Estimated by a model fitted to DFT

With ML-estimated r2SCAN+rVV10, we obtain for tetragonal Hf₅Te₄(110) on a tetragonal NbRu(101) substrate a work of separation of 2.44 J/m².
With ML-estimated r2SCAN+rVV10, we obtain for P42/mnm GeO2(100) on Fm-3m BaO(100) a work of separation of 0.53 J/m².